Surrogate-model predictions

At the estimated r2SCAN+rVV10 level, B2 HoRh (100) on bcc K (100) shows a work of separation per unit area of 1.2 J m-2.

According to estimated r2SCAN+rVV10, cubic CoSi (110) on cubic Cs2SnCl6 (100) (remark: this method failed a lab check: work of separation) has a work of separation per unit area of 0.23 J m-2.